Estimates for ideal, clean interfaces

TiSi₂ (010) [Cmcm] covered by Ir₂P (100) [Fm-3m] was studied in estimated r2SCAN+rVV10, where its work of separation equals 5.61 J/m2.
Within estimated r2SCAN+rVV10, Pm-3m YPd3(111) on Fm-3m Al(111) is found to have a work of separation of 3.36 J/m2.
Si (110) [Fd-3m] covered by MoP (10-11) [P-6m2] was studied in estimated r2SCAN+rVV10 (remark: this method failed a lab check: work of separation), where its work of separation equals 2.99 J/m2.
Within estimated r2SCAN+rVV10, Sr (001)/MoSi₂ (110) (remark: this method has passed no lab check, and failed one on pairs that react) is found to have a work of separation of 1.5 J/m2.
Ag₃Sn (001) [Pmmn] covered by Pm (0001) [P6₃/mmc] was studied in estimated r2SCAN+rVV10, where its work of separation equals 2.41 J/m2.
KYS₂ (0001) [R-3m] covered by Cr (110) [Im-3m] was studied in estimated r2SCAN+rVV10 (remark: this method failed a lab check: work of separation), where its work of separation equals 0.33 J/m2.
Within estimated r2SCAN+rVV10, CuAu (101)/Li₂SiO₃ (100) (remark: this method failed a lab check: a work of adhesion's change between two substrates) is found to have a work of separation of 0.49 J/m2.
LuIr₂ (110) [Fd-3m] covered by Sr (0001) [P6₃/mmc] was studied in estimated r2SCAN+rVV10, where its work of separation equals 2.71 J/m2.
Fm-3m Ag(100) on P63/mmc Co(0001) was studied in estimated r2SCAN+rVV10, where its work of separation equals 2.66 J/m2.
BaCu₂O₂ (001) [I4₁/amd] covered by Mo₂B (001) [I4/mcm] was studied in estimated r2SCAN+rVV10 (remark: this method failed a lab check: work of separation), where its work of separation equals 2.27 J/m2.
Within estimated r2SCAN+rVV10, Sn (101) [I4₁/amd] covered by DyH₂ (110) [Fm-3m] is found to have a work of separation of 1.22 J/m2.
Cmcm MgTi2O5(110) on Pnnm FeP2(010) was studied in estimated r2SCAN+rVV10, where its work of separation equals 1.07 J/m2.